ML-HSE06 on a learned potential's paths gives diffusion of interstitial Rb in Rb2BaPu2O7 [I4/mmm, tetragonal] (ion charge: 2, path: the easiest) an E_mig of 0.36 eV.